Machine-learning estimates for possibly hypothetical materials

When a KxNa1−xTaO3 (x = 0.5)/BaxPb1−xSnO3 (x = 0.5) heterostructure, (001) orientation, at the in-plane lattice constant of KNb0.75Sb0.25O3 is calculated with an ML model of a dielectric-dependent hybrid + spin-orbit coupling (remark: this method failed a lab check), the valence-band edge of K0.5Na0.5TaO3 above that of Ba0.5Pb0.5SnO3 is -0.27 eV. We ran ML-r²SCAN+rVV10 with HSE06 band edges on the trigonal Si3N4(10-10)/Bi2MoO6(100) interface and found that its valence-band edge of Si3N4 above that of Bi2MoO6 is 1.29 eV. When Lu3Ta on amorphous HfO2 with 2 O/nm² between them is calculated with ML-r²SCAN (remark: a learned potential made the glass; this method failed a lab check), the effective gate work function φm,eff is 3.36 eV. When the (110) surface of VTc2Ni (space group Fm-3m) is calculated with ML-r²SCAN+rVV10, the E_surf is 2.94 J/m2. We ran ML-r²SCAN with HSE06's shift on amorphous niobium silicon oxynitride (Nb0.65Si0.35O0.975N0.9) (remark: a learned potential made the glass; this method failed a lab check) and found that its estimated Tauc gap is 3.08 eV. When the LiCl(100)/Ba4As2O(001) interface is calculated with ML-r²SCAN+rVV10 (remark: this method failed a lab check), the work of separation is 0.39 J/m2. We ran ML-r²SCAN on amorphous silicon yttrium strontium oxynitride (Si0.64Y0.2Sr0.16O0.963N0.518) (remark: a learned potential made the glass) and found that its form. energy is -2.48 eV atom⁻¹. When C12H12BrPSe (space group P-1) is calculated with ML-r²SCAN+rVV10, the estimated band gap is 3.13 eV. When KMoCl6 (space group P-1) is calculated with ML-r²SCAN+U+rVV10, the hole effective mass mh* is 5.1 m₀. We ran ML-r²SCAN+U on the Sr_Nb + Nb_Sr antisite pair in Sr3Nb2O8 (space group Cmce) (charge: 0) and found that its energy required to interchange two atoms on nearby lattice sites is 4.44 eV. When the Ba4SrCaHf2Sn2O6(203) surface (space group P4mm) is calculated with ML-r²SCAN, the E_surf is 0.75 J/m2. When BaNiCr2O8 (space group P-3m1) is calculated with ML-r²SCAN, the conduction-band effective mass is 5.0 m₀. When a largely disordered Pd3Hf/amorphous HfO2 stack, with 4.5 O/nm² at the interface is calculated with ML-r²SCAN (remark: a learned potential made the glass; this method failed a lab check), the effective gate work function φm,eff is 4.46 eV. We ran ML-r²SCAN+U on Li2FeF6 (space group P42/mnm) (remark: without LO-TO splitting) and found that its highest optical phonon frequency at Γ is 650 cm⁻¹. When NaInSnS4 (space group C2/m) is calculated with ML-r²SCAN+rVV10, the average LTC at 300 K excluding isotope scattering, from r2SCAN Boltzmann transport calculations is 2.03 W/(m·K). When a-Al0.62Ca0.29Si0.09O1.4 is calculated with ML-r²SCAN+rVV10 (remark: a learned potential made the glass), the density ρ is 2.92 g/cm3. When the ZrTe2–1L-TiS3 interface is calculated with ML-r²SCAN+rVV10 with HSE06 band edges (remark: this method failed a lab check), the ΦBn is 0.42 eV. We ran ML-r²SCAN+rVV10, averaged at 300 K on Sr4Sb2O (space group I4/mmm) and found that its ⟨mh*⟩ is 0.50 m₀. We ran ML-r²SCAN+U on the Cr_Cu + Cu_Cr antisite pair in Sr2CuCrO6 (space group P-1) (charge: 0) and found that its energy required to interchange two atoms on nearby lattice sites is 1.59 eV. When the In_Ir + Ir_In antisite pair in In6IrO12 (space group R-3) (charge: 0) is calculated with ML-r²SCAN, the energy required to interchange two atoms on nearby lattice sites is 1.92 eV. When the Ta4CO(0001) surface (space group P-3m1) is calculated with ML-r²SCAN, the E_surf is 1.50 J/m2. We ran ML-r²SCAN on SrLi2TlO2F3 (space group P21/m) (300 K) and found that its lattice thermal conductivity without isotope scattering is 2.30 W/(m·K). When the Sc2MoSi2(123) surface (space group Immm) is calculated with ML-RPBE, the adsorption energy of atomic nitrogen at the GGA-RPBE level is -1.82 eV. We ran ML-r²SCAN on CaPrZnO3Cl (space group P4/nmm) and found that its hole effective mass mh* is 0.93 m₀. When Cu2MnHfS4 (space group C2/c) is calculated with ML-r²SCAN+rVV10, the formation enthalpy is -1.03 eV atom⁻¹. We ran ML-r²SCAN+U on the Li2FeBr4(201) surface (space group Cmmm) (from the bulk band edges) and found that its ionization potential (IP) is 6.32 eV. We ran ML-r²SCAN+rVV10 with HSE06 band edges on Sb(0001)/Sr-terminated SrZrO3(101) and found that its ΦBn is 3.15 eV. We ran ML-HSE on KCdMoCl6 (space group P-31c) and found that its estimated band gap is 3.79 eV. We ran ML-r²SCAN+rVV10 on the SiSe2(010)/BaHBr(001) interface (remark: this method failed a lab check) and found that its work of separation is 0.17 J/m2. When a-Ge0.44Se0.33As0.14Sb0.09 is calculated with ML-r²SCAN+rVV10 (remark: a learned potential made the glass), the energy of formation from the elements is -0.03 eV atom⁻¹. When a nitrogen-on-carbon substitution (N_C) in Al4C2SeS (space group I-4) is calculated with ML-HSE (remark: further charges may be stable), the ε(+/0) − Ev is 2.25 eV. When a-Zn0.4Y0.37Sn0.2Zr0.03O1.42 is calculated with ML-r²SCAN (remark: a learned potential made the glass), the total dielectric constant (electronic + ionic) is 16.6.